Predictions of a model fitted to DFT for known or invented materials (not calculations).

[ML-DFT (r2SCAN)] Ni₂Ir₇Zn₃ [P3̄m1]: T_vis of a 10 nm film = 14.9 %
[ML-DFT (r2SCAN)] CaYSi₈Ni₁₂ [P3m1]: T_vis of a 10 nm film = 27.0 %
[ML-DFT (r2SCAN)] Ba₃Al₂Ge₄ [P31m]: T_vis of a 10 nm film = 31.2 %
[ML-DFT (r2SCAN)] Na₂HfAlN [P4/mmm]: T_vis of a 10 nm film = 33.2 %
[ML-DFT (r2SCAN)] GaAu [C2/m]: T_vis of a 10 nm film = 16.7 %
[ML-DFT (r2SCAN)] Sc3Ir2Zn [Cmmm]: T_vis of a 10 nm film = 37.6 %
[ML-r²SCAN+rVV10] La₉Zn₅Fe₇Pd₅ [P4₂/nmc]: T_vis of a 10 nm film = 24.8 %
[ML-DFT (r2SCAN)] SrMg₂Cu [Cmcm]: T_vis of a 10 nm film = 30.4 %
[ML-DFT (r2SCAN)] Rh4Zn3 [I4/mmm]: T_vis of a 10 nm film = 17.1 %
[ML-DFT (r2SCAN)] Ni₅P₂Ga [I4/mmm]: T_vis of a 10 nm film = 24.2 %
[ML-DFT (r2SCAN)] LaAl2In2 [P-3m1]: T_vis of a 10 nm film = 17.5 %
[ML-DFT (r2SCAN)] Zr₂Cu₃Zn [P6₃/mmc]: T_vis of a 10 nm film = 24.6 %
[ML-DFT (r2SCAN)] ZrGe₂Zn₅ [Immm]: T_vis of a 10 nm film = 14.9 %
[ML-DFT (r2SCAN)] LaY₂Cu₄Al [R3̄m]: T_vis of a 10 nm film = 31.8 %
[ML-DFT (r2SCAN)] Pd4Au2Ga [Cmmm]: T_vis of a 10 nm film = 27.2 %
[ML-DFT (r2SCAN)] Y₁₂Ge₃Se₃S₂O₄ [Immm]: T_vis of a 10 nm film = 51.0 %